Machine-learning estimates, not calculations

formula & functional & remark & work of separation per unit area [J m⁻²] \\
\hline
P-6m2 WN(10-12) on P42/mnm TaO2(100) & ML-estimated r2SCAN+rVV10 & - & 2.24 \\
Nb(110) [Im$\bar{3}$m]/Bi$_2$O$_2$Te(103) [I4/mmm] junction & ML-estimated r2SCAN+rVV10 & this method failed a lab check: work of separation & 3.15 \\